Machine-learning estimates, not calculations

{"compound": "θ-alumina", "space_group": "C2/m, monoclinic", "system": "Sc_Al-F_O pair", "method": "estimated DFT-HSE06", "binding energy (> 0 is attractive) for neutral pair from neutral constituents [eV]": 0.62}